{"formula": "Cs3KCr2Pb2", "sg": "Pm", "xc": "ML-r2SCAN with spin–orbit coupling", "valence-band spin-splitting energy [meV]": 13.08}
{"formula": "Ag2CuGdCl6", "sg": "P1, No. 1", "xc": "ML-r2SCAN with spin–orbit coupling", "valence-band spin-splitting energy [meV]": 4.82}
{"formula": "Y2GeTaN5", "sg": "Cmc21, No. 36", "xc": "ML-r2SCAN with spin–orbit coupling", "valence-band spin-splitting energy [meV]": 2.66}
{"formula": "Pb2GeO(HfO3)2BrF", "sg": "P21, No. 4", "xc": "ML-r2SCAN with spin–orbit coupling", "valence-band spin-splitting energy [meV]": 4.69}
{"formula": "Y3AsO7", "sg": "C2221, No. 20", "xc": "ML-r2SCAN with spin–orbit coupling", "valence-band spin-splitting energy [meV]": 0.06}
{"formula": "LiAg2GaI6", "sg": "Fm-3m, No. 225", "xc": "ML-r2SCAN with spin–orbit coupling", "valence-band spin-splitting energy [meV]": 0.00}
{"formula": "C12H16F6O20Fe", "sg": "P-1", "xc": "ML-r2SCAN with spin–orbit coupling", "valence-band spin-splitting energy [meV]": 0.00}
{"formula": "SrAgSF", "sg": "Imm2, No. 44", "xc": "ML-r2SCAN with spin–orbit coupling", "valence-band spin-splitting energy [meV]": 0.13}
{"formula": "LiAlSiO4", "sg": "R3, No. 146", "xc": "ML-r2SCAN with spin–orbit coupling", "valence-band spin-splitting energy [meV]": 0.07}
{"formula": "Mg2Be3Te5", "sg": "P21, No. 4", "xc": "ML-r2SCAN with spin–orbit coupling", "valence-band spin-splitting energy [meV]": 0.39}
{"formula": "Zn2Ga2O5", "sg": "P63/mmc, No. 194", "xc": "ML-r2SCAN with spin–orbit coupling", "valence-band spin-splitting energy [meV]": 0.00}
{"formula": "Ba2SF2", "sg": "Ibam, No. 72", "xc": "ML-r2SCAN with spin–orbit coupling", "valence-band spin-splitting energy [meV]": 0.00}